Surrogate-model predictions for known or invented materials:

When Sn4GaAs5 [No. 139] is calculated with ML-r2SCAN meta-GGA, the L* is 89.
When TlMnBr4 [P-1] is calculated with ML-r2SCAN+U+rVV10 shifted to the HSE06 gap, the n at 589 nm is 1.9.
When Rb3CoO2 [No. 136] is calculated with ML-r2SCAN meta-GGA, the V/N is 26 Å³/atom.
We ran ML-r2SCAN with HSE06 band edges on ZrZn2 on 6H-SiC(0001) (remark: this method failed a lab check) and found that its EF − Ev at the interface is 2.2 eV.
When CaAgNi4Si2 [No. 11] is calculated with ML-r2SCAN meta-GGA, the imaginary part of the dielectric constant at a wavelength of 633 nm is 16.
We ran ML-r2SCAN+U on LuMnO2(BO3) [No. 2] and found that its largest phonon DOS gap is 211 1/cm.
When the (100) surface of In2Si9Sn [Pmmn] is calculated with ML-r2SCAN meta-GGA, the mean in-plane tensile surface stress is 0.6 N/m.
We ran ML-r2SCAN meta-GGA on La4As2S [C2/m] and found that its reflectance at a wavelength of 550 nm is 28 %.
When Sr2GaCo9 [No. 123] is calculated with ML-r2SCAN meta-GGA, the universal elastic anisotropy index is 1.8.
When Pd3N [R-3m] is calculated with ML-r2SCAN meta-GGA, the V/N is 13 Å³/atom.
When BiAsS3 [No. 160] is calculated with ML-r2SCAN+rVV10 and r2SCAN, the mean longitudinal optical phonon energy is 26 meV.
When Ba2AcPt [No. 62] is calculated with ML-r2SCAN meta-GGA, the longitudinal speed of sound is 2.2 km s⁻¹.